anti-bixbyite Mg<sub>3</sub>P<sub>2</sub>, sulfur replacing phosphorus | ML-HSE06 (remark: further charges may be stable) | (+1/0) CTL above the VBM 2.27 eV
Ta(110)–MoSi-terminated Mo<sub>3</sub>Si(001) interface | ML-r2SCAN+rVV10 (remark: this method failed a lab check) | ideal work of separation 4.75 J/m²
orthorhombic Ba<sub>3</sub>Mg<sub>5</sub> (space group Cmmm) | ML-r2SCAN | plasma frequency ω<sub>p</sub> 2.85 eV
Zr<sub>3</sub>Ta electrode on a-HfO<sub>2</sub>, with 4.5 O/nm² at the interface | ML-r2SCAN (remark: a learned potential made the glass; this method failed a lab check) | effective work function 3.58 eV
monoclinic GeRuO<sub>3</sub>(102) (space group P2<sub>1</sub>/c), from the bulk band edges | ML-HSE06 | E<sub>vac</sub> − E<sub>VBM</sub> 5.76 eV
Fe9In (space group P4/mmm) | ML-r2SCAN | shear modulus μ 56 GPa
amorphous Si<sub>0.57</sub>Sr<sub>0.29</sub>Al<sub>0.14</sub>O<sub>x</sub> | ML-r2SCAN (remark: a learned potential made the glass) | estimated gap with tail states 4.37 eV
orthorhombic In<sub>2</sub>Ga<sub>3</sub>P<sub>3</sub>S<sub>3</sub> (space group Pmm2) | ML-r2SCAN | estimated electronic band gap 1.55 eV
InSb/In<sub>0.125</sub>Al<sub>0.875</sub>As<sub>0.6875</sub>Sb<sub>0.3125</sub> heterojunction on In<sub>0.25</sub>Al<sub>0.75</sub>As(001) | ML-HSE06+SOC (remark: this method failed a lab check) | valence band offset E<sub>v</sub>(InSb) − E<sub>v</sub>(In<sub>0.125</sub>Al<sub>0.875</sub>As<sub>0.6875</sub>Sb<sub>0.3125</sub>) 1.32 eV
triclinic Sc<sub>2</sub>TaGaCo<sub>3</sub>Pd (space group P-1) | ML-r2SCAN | K<sub>0</sub> 145 GPa
hexagonal SrNiIn(11-20) (space group P-62m) | ML-r2SCAN | r²SCAN adsorption energy of CO -2.06 eV
orthorhombic Hf<sub>3</sub>TaPt<sub>12</sub> (space group Pmmm) | ML-r2SCAN, quasi-harmonic to first order | α<sub>V</sub>/3 at 300 K (r2SCAN) 8.0 ppm/K
orthorhombic MgPtMoO<sub>6</sub> (space group Pna2<sub>1</sub>), nitrogen replacing oxygen | ML-DD-RSH-CAM (remark: further charges may be stable) | acceptor ionization energy (0/-1) 2.11 eV
monoclinic FrLiFe<sub>2</sub>Cl<sub>8</sub> (space group C2/m) | ML-r2SCAN+U+rVV10 | estimated electronic band gap 2.62 eV
orthorhombic BiMg<sub>2</sub>O<sub>2</sub>(SbO<sub>4</sub>) (space group Cmcm), (130) surface plane | ML-r2SCAN | hydrogen adsorption energy calculated with the r²SCAN functional -0.09 eV
orthorhombic SrMg<sub>2</sub>ZrTiO<sub>7</sub> (space group Cmm2) | ML-r2SCAN | CBM effective mass 2.74 m₀
cubic HgRh<sub>2</sub>Se<sub>4</sub> (space group Fd-3m), oxygen replacing selenium, at the defect's most favorable μ limit | ML-r2SCAN with HSE06 band edges (remark: further charges may be stable) | defect formation energy at mid-gap 1.15 eV
hexagonal V<sub>2</sub>AgC (space group P6<sub>3</sub>/mmc), Vac<sub>V</sub> migration, path: the easiest | ML-r2SCAN on a learned potential's paths | migration energy barrier 2.62 eV
monoclinic S<sub>4</sub>H<sub>8</sub>Cl<sub>4</sub>N<sub>3</sub>O<sub>2</sub>P<sub>3</sub> (space group Cc) | ML-r2SCAN+rVV10 | CBM effective mass 5.0 m₀
La<sub>0.5</sub>Y<sub>0.5</sub>InO<sub>3</sub>/NaSbO<sub>3</sub> heterojunction on LaAlO<sub>3</sub>(001) | an ML model of a dielectric-dependent hybrid+SOC (remark: this method failed a lab check) | conduction band offset E<sub>c</sub>(NaSbO<sub>3</sub>) − E<sub>c</sub>(La<sub>0.5</sub>Y<sub>0.5</sub>InO<sub>3</sub>) -2.19 eV
MgSSe (Se content 50%)/AlP heterojunction on GaSb(001) | ML-HSE06+SOC (remark: this method failed a lab check) | valence band offset E<sub>v</sub>(MgS<sub>0.5</sub>Se<sub>0.5</sub>) − E<sub>v</sub>(AlP) -1.40 eV
Na2Mn(SO4)2·2H2O (space group P21/c), neutral O vacancy, O-rich | ML-r2SCAN+U | formation energy E<sub>f</sub> 2.78 eV
orthorhombic Y<sub>2</sub>ZrTe<sub>5</sub> (space group Pnma) | ML-HSE06 | estimated electronic band gap 0.79 eV
orthorhombic AgZnVO<sub>4</sub> (space group Pnma) | ML-r2SCAN | hole effective mass 3.15 m₀